Rough figures, taken from calculations and perturbed at random.

[approximate r2SCAN with HSE06 band edges] The ΦBp for a TiAl/H-terminated diamond (100) Schottky contact (remark: this method failed its lab check) is about 1.40 eV.
With exchange and correlation described by approximate r2SCAN+rVV10 with HSE06 band edges, the ΦBp for Fm-3m Rb2S (110) with a P4/mbm Mo3B2 (110) overlayer (remark: this method failed a lab check: a barrier's change between two metals on one substrate) is about 2.6 eV.
For Pmc2_1 ScAlN2 (010) [wurtzite (10-10)] with a Pm-3m AuZn (100) overlayer (remark: this method failed a lab check: a barrier's change between two metals on one substrate), approximate r2SCAN+rVV10 with HSE06 band edges gives the ΦBp as 2.8 eV.
Approximate r2SCAN+rVV10 with HSE06 band edges predicts the ΦBp for an Ag (111) contact to monolayer InSe (remark: this method failed a lab check: a barrier's change between two contacts, against spectra) to be about 2.56 eV.
We consider Pm-3m MgAg(110) on I41/amd TiO2(101) (remark: this method failed a lab check: a barrier's change between two metals on one substrate), for which the approximate r2SCAN+rVV10 with HSE06 band edges ΦBp is 3.6 eV.
Here the ΦBp for P4_2/mnm GeO2 (100) with a P-6m2 WN (10-10) overlayer (remark: this method failed a lab check: a barrier's change between two metals on one substrate) is given by approximate r2SCAN+rVV10 with HSE06 band edges as about 4.3 eV.
Estimated ΦBp for P-4m2 CdZnTe2 (001) [zincblende (100)] with a P4/mmm NbIr (110) overlayer (remark: this method failed a lab check: a barrier's change between two metals on one substrate) (approximate r2SCAN+rVV10 with HSE06 band edges): -0.07 eV.
The approximate r2SCAN with HSE06 band edges result for the ΦBp of a PtSi/BeTe (001) Schottky contact (remark: this method failed a lab check: a barrier's change between two contacts on one III–V crystal; this method failed a lab check: a barrier's change between two nitrides or other such compounds on Si or Ge) is about 0.52 eV.
